Estimated by a model fitted to DFT

I41/a SrMoO4(001) on I-4 ZnGa2Se4(100) by ML-r2SCAN+rVV10 -> work of separation 0.3 J/m²
Pm-3m HoHg(100) on Fm-3m ZrO2(111) by ML-r2SCAN+rVV10 (remark: this method failed a lab check: work of separation) -> work of separation 2 J/m²
P63/mcm Zr5Al3C(10-10) on Pnma LaLuO3(100) by ML-r2SCAN+rVV10 (remark: this method failed a lab check: work of separation) -> work of separation 1.9 J/m²
P63/mmc Tm(10-11) on P6/mmm TaB2(10-11) by ML-r2SCAN+rVV10 -> work of separation 3.5 J/m²
Pbcn W2C(010) on P4/mmm TiAl(001) by ML-r2SCAN+rVV10 -> work of separation 5.4 J/m²
Pnnm CuSe2(010) on Pnma Ir2Si(100) by ML-r2SCAN+rVV10 -> work of separation 2.3 J/m²
Pm-3m SmRh(110) on R-3 Pd20Te7(11-20) by ML-r2SCAN+rVV10 -> work of separation 2.7 J/m²
Fm-3m Cu(110) on Cmcm CaAg(001) by ML-r2SCAN+rVV10 -> work of separation 2.3 J/m²